Surrogate-model predictions

{"compound": "HfO2", "space_group": "#29", "system": "hafnium-site niobium next to oxygen-site nitrogen", "method": "surrogate HSE06", "remark": "shallow levels aren't counted", "(-1/0) acceptor level above the valence band [eV]": 4.31}